Values estimated by a neural network for possibly hypothetical materials (not first-principles results).

formula & method & interfacial energy γ [J/m^2] \\
\hline
AlGaAs$_2$(001) contacted by La$_2$Ni$_3$ & ML-r²SCAN & -1.66 \\
GaN(0001) contacted by Hf$_2$Ga$_3$ & ML-r²SCAN & 0.29 \\
ZnTe(001) contacted by ErSi & ML-r²SCAN & -0.08 \\
BP(110) contacted by ScSi & ML-r²SCAN & 0.62 \\
Ge(001) contacted by Gd$_5$Si$_3$ & ML-r²SCAN & -0.62 \\
c-BN(110) contacted by Dy & ML-r²SCAN & 0.94 \\
GaN(000-1) contacted by TiB & ML-r²SCAN & -0.08 \\
GaP(001) contacted by MoB & ML-r²SCAN & 1.78 \\